Machine-learning estimates for materials that may not exist (not first-principles results)

Q: What does ML-r2SCAN+U give for ordered Mo₀.₅W₀.₅PO₅ in Pna2₁?
A: The ΔE_f is -2.27 eV atom⁻¹.